A fitted model's guesses (not calculations):

Calculations on ScSiV2 (space group P4_2/mmc, No. 131) with ML-PBEsol yield a bulk modulus B0 of 143 GPa.
Calculations on CuIrLi2 (space group P4/mmm, No. 123) with ML-r²SCAN yield a bulk modulus B0 of 96 GPa.